1. orthorhombic BZO in No. 62, O vacancy (V_{O}), under the most favorable growth conditions for the defect: ML-r2SCAN with HSE06 band edges (remark: further charges may be stable) formation energy (EF = Eg/2) -1.9 eV
2. rhombohedral IrO6Y3 in No. 148, Sr incorporated on the Ir sublattice (Sr_{Ir}): an ML model of the study of a defect (r2SCAN, against HSE06's band edges, with one trapped carrier's self-interaction removed) (remark: further charges may be stable) formation energy of the defect with the Fermi level at mid-gap, under growth conditions that favour it -1.0 eV